To the reader: each result here is what a machine-learned model estimates the named functional would give, not a calculation or measurement. Some random noise has been added.

If you need the relaxed separation energy per unit area for the interface between In(101) and Co2Si-type Ni2Si(210) containing 0.83 ML of Al (remark: this method has passed no lab check, and failed one on pairs that react), ML-predicted r2SCAN+rVV10 gives 1.62 J/m2.
The ML-predicted HSE06 functional places the binding energy (drop in energy from two distant neutral defects to one neutral pair) for Te substituting for P paired with an extra Ru atom between lattice sites at nearest-neighbour distance in GaP at 0.03 eV.
The value we adopt for the ML-predicted HSE06 pairing energy (isolated neutral defects minus neutral pair, positive if bound) of an added Cr atom on top of the layer as a nearest neighbour of the Se_S substitutional defect in monolayer MoS2 is about 0.11 eV.
In the ML-predicted r2SCAN description of one O atom in an interstitial position sitting between the Mo3Si film and the SiGe(110) surface (remark: an idealized interface), the segregation energy (dopant energy at the best interface site minus that inside the semiconductor) is about -0.4 eV.
Next is Ir(001)/Al2O3(100) (β-gallia structure) with 0.33 ML of F between film and substrate (remark: not checked against measurements), where ML-predicted r2SCAN puts the relaxed separation work at 0.02 J/m².
Here the segregation energy (negative when the best interface site is more stable than a site inside the semiconductor) for the Ti_i defect at the interface between Mo2C and SiGe(001) (remark: an idealized interface) is given by ML-predicted r2SCAN as about -3.1 eV.
